Task: estimate the ML-r2SCAN+rVV10 result for C₁₆H₁₃SO₄ [P-1, #2].
Answer: hole mass 8 m_e

Task: estimate the ML-r2SCAN+rVV10 result for VTa₂Te₆ [C2/m, #12].
Answer: bulk modulus 32 GPa

Task: estimate the ML-r2SCAN+rVV10 result for the La (111)/W5Si3-type Mo₅Si₃ (101) interface (remark: this method failed a lab check).
Answer: work of separation 3.2 J/m²

Task: estimate the ML-r2SCAN with HSE06 band edges result for Li on Al's site in LiCuAl2Te4 [I-42m] (in the growth that favours it most) (remark: further charges may be stable).
Answer: formation energy with Fermi level in mid gap 0.3 eV

Q: What does ML-r2SCAN+U and HSE06 give for BaSb2O4 [P42/mbc]?
A: The static dielectric constant is 11.

Q: What does ML-r2SCAN+rVV10 with HSE06 band edges give for bismuth on the scandium site in ScBiSe₃ [P2₁/m, #11] (optimal growth conditions for forming the defect) (remark: further charges may be stable)?
A: The formation energy with Fermi level in mid gap is 0.1 eV.

Q: What does ML-DFT (r2SCAN) give for the (210) surface of Pr3GaN [Pm-3m]?
A: The work function is 2.7 eV.

Task: estimate the ML-r2SCAN+U result for WEuO₃ [P4/mmm, #123].
Answer: plasma frequency 2.2 eV

Task: estimate the ML model of the study of a defect (r2SCAN, against HSE06's band edges, with one trapped carrier's self-interaction removed) result for indium substituting for cadmium in Cd₄OS₃ [Pmn2₁, #31] (remark: further charges may be stable).
Answer: defect's formation energy in mid-gap, under the growth that favours it -0.3 eV

Task: estimate the ML-hybrid DFT (HSE06) result for a (0001)-oriented WCaF₆ surface [R-3, #148] (from the bulk band edges).
Answer: ionization potential 6.9 eV

Task: estimate the ML-RPBE result for a (0001)-oriented BiAl₂Te surface [P-3m1, #164].
Answer: adsorption energy of CO by RPBE 0.0 eV

Q: What does ML-DFT (r2SCAN) give for a (10-10)-oriented Hg₄InAlZrO₉ surface [P6₃/mmc, #194] (from the bulk band edges)?
A: The ionization potential is 6.3 eV.